RaHfV$_{2}$O$_{8}$(101) [C2/m, monoclinic] (from the bulk band edges) was studied in ML-hybrid DFT (HSE06), where its ionisation energy equals 8.49 eV.
Within ML-hybrid DFT (HSE06), the (212) surface of CaI2·8H2O [P-1] (from the bulk band edges) is found to have an ionisation energy of 6.51 eV.
In$_{3}$VO$_{5}$(OH)$_{3}$(010) [P2$_{1}$/m, monoclinic] (from the bulk band edges) was studied in ML-hybrid DFT (HSE06), where its ionisation energy equals 5.76 eV.
The (11-1) surface of LaCdAtBr4 [P1] (from the bulk band edges) was studied in ML-hybrid DFT (HSE06), where its ionisation energy equals 7.04 eV.